Al₂GeO₅ / ML-estimated thermal conductivity k / 0.064 W/(cm K)
HoCuGe [P63/mmc] / ML-estimated hardness / 2.21 GPa
Mn₀.₅₄Fe₀.₄₆CO₃ / ML-estimated highest zone-centre phonon frequency / 42.0 THz
Ge₀.₃Sn₀.₇O₂ / ML-estimated band gap / 3.99 electronvolts
Mo₅GeMn₂ / ML-estimated Young's modulus / 270 GPa
TaAg(PO₃)₂ / ML-estimated highest zone-centre phonon frequency / 39.1 THz
yttrium zirconate (Y₂Zr₂O₇) / ML-estimated Debye temperature / 515 K
YPW₂SeS₇ / ML-estimated bulk modulus / 41 GPa